Properties predicted by machine learning:

crystal & symmetry & method & plasma frequency [eV] \\
\hline
Sr3VFe8Ir9Rh3 & P1 & ML-r2SCAN & 2.11 \\